Estimated by a model fitted to DFT

Within surrogate r2SCAN+rVV10, V(111) with a Zr5Al3C(0001) overlayer is found to have a work of separation per unit area of 3.9 J/m^2.
Within surrogate r2SCAN+rVV10, BaTe(100) with a PtTe2(0001) overlayer (remark: this method failed a lab check: work of separation) is found to have a work of separation per unit area of 0.4 J/m^2.
Within surrogate r2SCAN+rVV10, Cs2PtC2(11-20) with a Ti3Se4(10-10) overlayer (remark: this method failed a lab check: work of separation) is found to have a work of separation per unit area of 1.6 J/m^2.
Within surrogate r2SCAN+rVV10, WTe2(001) with a NbSb2(10-1) overlayer is found to have a work of separation per unit area of 0.3 J/m^2.
Within surrogate r2SCAN+rVV10, ErMg(100) with an Y2C(0001) overlayer is found to have a work of separation per unit area of 2 J/m^2.
Ag(111) with a hexagonal Co(10-11) overlayer was studied in surrogate r2SCAN+rVV10, where its work of separation per unit area equals 2.6 J/m^2.
Ni(100) with a MoSi2(110) overlayer was studied in surrogate r2SCAN+rVV10, where its work of separation per unit area equals 4.5 J/m^2.
Mg(0001) with a Ti3InN(110) overlayer was studied in surrogate r2SCAN+rVV10, where its work of separation per unit area equals 2.2 J/m^2.